Values estimated by a neural network for real and hypothetical materials:

ML-r2SCAN meta-GGA run on Mg2VN3 (Cmc2_1), (110) surface plane, from the bulk band edges finished: ionization energy = 4.89 eV
ML-r2SCAN meta-GGA run on MgAs4 (Pnma), (100) surface, from the bulk band edges finished: ionization energy = 4.12 eV
ML-r2SCAN+rVV10 run on C10H12TcN2O6 (C2/c), (100) surface, from the bulk band edges finished: ionization energy = 5.12 eV
ML-r2SCAN+rVV10 run on AsS2 (C2/m), (001) surface plane, from the bulk band edges finished: ionization energy = 5.20 eV
ML-r2SCAN meta-GGA run on Zn3AlPS3 (R3m), (0001) surface plane, from the bulk band edges finished: ionization energy = 5.83 eV
ML-r2SCAN meta-GGA run on Mg3SeO2 (R-3m), (01-18) surface plane, from the bulk band edges finished: ionization energy = 4.37 eV
ML-r2SCAN+U run on La2Sn6O13 (C2/m), (20-1) surface plane, from the bulk band edges finished: ionization energy = 5.58 eV
ML-r2SCAN meta-GGA run on C16H40CuN14 (Pmma), (001) surface, from the bulk band edges finished: ionization energy = 4.66 eV